# Properties predicted by machine learning for possibly hypothetical materials (not first-principles results)

## InGaAs2(110)/Au5Sn interface
ML-r²SCAN results
interface energy per unit area: 0.3 J/m^2

## CdS(0001)/ZrNi interface
ML-r²SCAN results
interface energy per unit area: -1.0 J/m^2